Values estimated by a neural network for known or invented materials:

We ran ML-r2SCAN on HfZr3Ru4 (Pm-3m) and found that its formation energy is -0.77 eV per atom. We ran ML-r2SCAN on the (001) surface of TiFe3Co4 (Pmmm) and found that its workfunction is 4.61 eV. We ran ML-r2SCAN on C2 Ca3 Ir2 Sb1 Zn2 (Pbcm) and found that its bulk modulus B is 86 GPa. We ran ML-r2SCAN+rVV10 on Mo(110)/TaN(001) (rock salt type) (remark: this method failed a lab check) and found that its interfacial cleavage energy is 3.81 J/m2. When Al8 Ga1 Zn2 (C2/m) is calculated with ML-r2SCAN, the bulk modulus B is 86 GPa. We ran ML-r2SCAN+rVV10 on tetragonal SrNb₄O₆(001) grown on cubic GaN(110) (remark: this method failed a lab check) and found that its work of separation (WoS) is 1.43 J/m2. When the interface of KNb₀.₂₅Ta₀.₇₅O₃ with SrHfO₃ on a (001) Ca₀.₅Pb₀.₅Zr₀.₅Ge₀.₅O₃ substrate is calculated with an ML model of a dielectric-dependent hybrid+SOC (remark: this method failed a lab check), the conduction-band edge of SrHfO₃ above that of KTa₀.₇₅Nb₀.₂₅O₃ is 2.61 eV. We ran ML-r2SCAN+rVV10 with HSE06 band edges on Fm-3m VN(100) on F-43m AlAs(110) (remark: this method failed a lab check) and found that its electron Schottky barrier is 0.99 eV. We ran ML-r2SCAN+rVV10 on Cs1 Ge4 Ni4 Sr2 (I4/mmm) and found that its shear modulus of elasticity is 22.1 GPa. When the point defect Cr_Ta in Pd3 Se8 Ta2 (Pbam) (in the growth that favours it most) is calculated with ML-r2SCAN with HSE06 band edges (remark: further charges may be stable), the defect formation energy at mid-gap is 1.01 eV. When HfO₂ covered by Sc₃Ti is calculated with ML-r2SCAN (remark: a learned potential made the glass; this method failed a lab check), the effective work function (EWF) is 3.37 eV. We ran ML-HSE06 on Br4 F3 H1 Rb8 (R3̄m) and found that its predicted band-gap energy is 4.48 eV. We ran ML-r2SCAN on Ba3 O13 Sr2 Ti5 (C2/m) and found that its formation energy is -3.24 eV per atom. We ran ML-HSE06 on Ag2 Ge1 Ni1 S4 (P1) and found that its high-frequency relative permittivity is 6.90. We ran ML-HSE06+SOC on the interface of MgSe with InAs on a (001) InP substrate (remark: this method failed a lab check) and found that its valence-band edge of MgSe above that of InAs is -1.90 eV. We ran ML-r2SCAN on a Pd5 Sn3(010) slab (Cmmm) and found that its workfunction is 4.57 eV.